Machine-learning estimates, not calculations

When the IrAs3(110)/LiI(110) interface is calculated with estimated r²SCAN+rVV10, the work of separation is 0.76 J/m^2.

We ran estimated r²SCAN+rVV10 on a Ca(001) coating on Ti-terminated PbTiO3(100) (tetragonal perovskite type) (remark: this method failed a lab check: a work of adhesion's change between two substrates) and found that its work of separation is 2.61 J/m^2.

We ran estimated r²SCAN+rVV10 on a CuZn(110) coating on SrF2(110) (fluorite type) (remark: this method failed a lab check: a work of adhesion's change between two substrates) and found that its work of separation is 0.4 J/m^2.

We ran estimated r²SCAN+rVV10 on P6/mmm NbB2(0001) on P4/n SrBr2(100) (remark: this method failed a lab check: work of separation) and found that its work of separation is 0.83 J/m^2.

We ran estimated r²SCAN+rVV10 on P213 PdGa(110) on Pm-3m ThTe(111) and found that its work of separation is 3.04 J/m^2.

We ran estimated r²SCAN+rVV10 on Cmce KO(010) on I-42d AgAlTe2(101) and found that its work of separation is 0.37 J/m^2.

We ran estimated r²SCAN+rVV10 on P42/mnm TaO2(101) on R-3m Sb2Te3(0001) (remark: this method failed a lab check: work of separation) and found that its work of separation is 0.75 J/m^2.

When the CoGa3(111)/BaSi2O5(100) interface is calculated with estimated r²SCAN+rVV10 (remark: this method failed a lab check: work of separation), the work of separation is 0.66 J/m^2.

When the ScSb(100)/TaC(100) interface is calculated with estimated r²SCAN+rVV10, the work of separation is 1.03 J/m^2.

When Pnma SnSe(100) on P213 FeSi(110) is calculated with estimated r²SCAN+rVV10, the work of separation is 1.19 J/m^2.

When the Pt3Ge(101)/TiSe(10-10) interface is calculated with estimated r²SCAN+rVV10, the work of separation is 2 J/m^2.

We ran estimated r²SCAN+rVV10 on P4/nmm LaSF(101) on Fm-3m LiF(100) and found that its work of separation is 0.25 J/m^2.

When Pnma Ni3B(001) on Cmc21 Rb2Se3(110) is calculated with estimated r²SCAN+rVV10 (remark: this method failed a lab check: work of separation), the work of separation is 1.3 J/m^2.

When the Pr(0001)/SrMg2N2(0001) interface is calculated with estimated r²SCAN+rVV10 (remark: this method failed a lab check: work of separation), the work of separation is 1.7 J/m^2.

When the GeSb2Te4(0001)/MgI2(0001) interface is calculated with estimated r²SCAN+rVV10, the work of separation is 0.23 J/m^2.

When the CaTe(100)/MgSb2O6(100) interface is calculated with estimated r²SCAN+rVV10, the work of separation is 1.12 J/m^2.